Surrogate-model predictions

Q: What does estimated r2SCAN+rVV10 give for orthorhombic CrB(021) covered by orthorhombic PtGe(001)?
A: The work of separation (WoS) is 3.57 J/m².

Q: What does estimated r2SCAN+rVV10 give for orthorhombic Ag2O3(010) covered by orthorhombic LiC(011)?
A: The work of separation (WoS) is 1.92 J/m².

Task: estimate the estimated r2SCAN+rVV10 result for Fddd Ag2SO4(011) on F-43m InSb(110).
Answer: work of separation (WoS) 0.67 J/m²

Task: estimate the estimated r2SCAN+rVV10 result for bcc Cs(110) covered by CaCu5-type YCo5(11-21).
Answer: work of separation (WoS) 1 J/m²